Q: What does ML-r2SCAN give for Ga3NiHf2 in R-3m?
A: The minimum plasma frequency is 3.2 eV.

Task: estimate the ML-r2SCAN result for SnLaSi in Cmcm.
Answer: minimum plasma frequency 2.4 eV

Task: estimate the ML-r2SCAN result for CuRuMg4 in P4/mcc.
Answer: minimum plasma frequency 4.0 eV

Task: estimate the ML-r2SCAN result for Se4SnAl in C2/c.
Answer: minimum plasma frequency 0.6 eV

Task: estimate the ML-r2SCAN result for Pt7Cu4Al8Zr2Sr3 in R3m.
Answer: minimum plasma frequency 1.8 eV

Q: What does ML-r2SCAN give for Ca2Cu4IrSb3 in P-4m2?
A: The minimum plasma frequency is 2.1 eV.

Q: What does ML-r2SCAN give for Pt9Cr2Ge in P4/mmm?
A: The minimum plasma frequency is 3.2 eV.

Task: estimate the ML-r2SCAN result for RuNiPd14 in Cmmm.
Answer: minimum plasma frequency 4.4 eV

Task: estimate the ML-r2SCAN result for ScHfGeV in P6_3mc.
Answer: minimum plasma frequency 1.3 eV

Task: estimate the ML-r2SCAN result for Al7SnBa2 in P-4m2.
Answer: minimum plasma frequency 1.6 eV

Task: estimate the ML-r2SCAN result for UAu9Si2 in I41/amd.
Answer: minimum plasma frequency 2.7 eV

Q: What does ML-r2SCAN give for AlNiAg2 in P4mm?
A: The minimum plasma frequency is 6.2 eV.

Task: estimate the ML-r2SCAN+rVV10 result for Eu2In2Bi2P in I4/mmm.
Answer: minimum plasma frequency 2.0 eV

Q: What does ML-r2SCAN give for Co3Nb2Zr30Ge10 in Pm?
A: The minimum plasma frequency is 1.4 eV.

Q: What does ML-r2SCAN give for La3Ge2Si2 in Immm?
A: The minimum plasma frequency is 2.3 eV.

Task: estimate the ML-r2SCAN result for Sr2NiCuGe4 in Amm2.
Answer: minimum plasma frequency 2.9 eV